# Learned estimates of DFT results for materials that may not exist (not calculations)

| Compound | Space group | Functional | Remark | Predicted E_g^dir [eV] |
|---|---|---|---|---|
| CsPbCu4Br7 | F-43m | ML-hybrid DFT (HSE06) | - | 3.07 |
| Sn3GeO5 | P21 | ML-r2SCANh | - | 2.61 |
| Tl2Sc2Te3Se | P3m1 | ML-r2SCAN+rVV10 | - | 1.00 |
| Mg3Ni2O8 | P-421m | ML-hybrid DFT (HSE06) | - | 2.03 |
| FrNa2ScCl6 | C2 | ML-hybrid DFT (HSE06) | - | 5.72 |
| C8H4MgN2O4 | Pnma | ML-r2SCAN+rVV10 | - | 3.09 |
| Li3Be2ZnAs3 | P3m1 | ML-hybrid DFT (HSE06) | - | 1.97 |
| CsRbAuP | P-1 | ML-r2SCAN+rVV10 | - | 1.01 |
| Li7SbS2 | Imm2 | ML-DFT (r2SCAN) | - | 1.99 |
| KNpH2F8 | P-1 | ML-hybrid DFT (HSE06) | - | 3.51 |
| Tl2BiSc5Se10 | C2/m | ML-hybrid DFT (HSE06) | - | 2.11 |
| Rb2HfI5Cl | Imm2 | ML-hybrid DFT (HSE06) | - | 2.89 |
| Mo3Te2Se4 | P3m1 | ML-hybrid DFT (HSE06) | - | 0.94 |
| Cs3RbTl4Zn2Cl14 | I-4 | ML-hybrid DFT (HSE06) | - | 3.35 |
| Ca2SiSe4 | P2_1/m | ML-hybrid DFT (HSE06) | - | 2.96 |
| ThNBi | P2_1/c | ML-DFT (r2SCAN) | - | 0.53 |
| CdZnSeS | P3m1 | ML-hybrid DFT (HSE06) | - | 1.97 |
| YNbSe4 | I-42m | ML-r2SCAN+rVV10 | - | 0.71 |
| BeCrN2 | R3m | ML-r2SCANh | - | 1.62 |
| AgGe(WO4)2 | C2/m | ML-r2SCAN+U | - | 1.14 |
| SrCa3Se4 | Cmmm | ML-r2SCAN+rVV10 | - | 2.68 |
| RbCu2F5 | P2_1/c | ML-hybrid DFT (HSE06) | - | 4.51 |
| RbAgBiSe3Br3Cl15 | P-1 | ML-hybrid DFT (HSE06) | - | 1.34 |
| CsAsS6 | Pmn21 | ML-hybrid DFT (HSE06) | - | 2.90 |
| KTc3O7 | C2/m | ML-r2SCAN+U | - | 0.68 |
| NpTeAsBr2O6 | P42_12 | ML-HSEsol | - | 3.23 |
| CsKSrThO4 | C2/c | ML-hybrid DFT (HSE06) | - | 4.28 |
| SrCu2TiS4 | I222 | ML-hybrid DFT (HSE06) | - | 1.34 |
| La2SnO4 | P2_1 | ML-DFT (r2SCAN) | - | 2.32 |
| ErCu3O2(SO3)2Br | P-1 | ML-r2SCAN+rVV10 | 4f levels left out | 1.18 |
| In2SiS5 | C2 | ML-r2SCAN+rVV10 | - | 2.17 |
| Cu2PbSiSe4 | Pmn2_1 | ML-DFT (r2SCAN) | - | 1.17 |